These calculated values have been blurred a little, so none is exact.

Evaluating the interfacial segregation energy relative to bulk GaN for the hydrogen interstitial at the interface between In0.25Ga0.75N and the GaN(0001) substrate (2.85×10¹⁴ atoms/cm²) with approximate HSE06 gives -0.57 eV.
For Ge on Al's site next to S on N's site in wurtzite AlN (P63mc), we find the approximate HSE06 association energy (neutral pair from neutral constituents, positive if bound) to be 1.77 eV.
The approximate r²SCAN segregation energy per defect for a Σ3(112) grain boundary in Mo with its roomy atom taken out, in a 2-fold cell is about -0.72 eV.
In the case of diffusion of Ir-site Mo via Ir vacancies in fcc iridium (Fm-3m, #225), the Ea for diffusion from approximate r²SCAN is about 4.3 eV.
Density functional theory with approximate HSE06 puts the E(2-/-) - E_VBM for the vacancy–B complex (V_Al–B_Al) in wurtzite aluminum nitride (remark: B_Al–v_Al can rearrange into a lower defect) at 2.8 eV.
Approximate HSE06 puts the association energy (Hf_La′ + H_i′ -> (Hf_La-H_i)′′, positive if bound) for the H–Hf complex (H_i–Hf_La) in A-lanthanum oxide (remark: a level of Hf_La–H_i(-2) may be missing) at 0.1 eV.
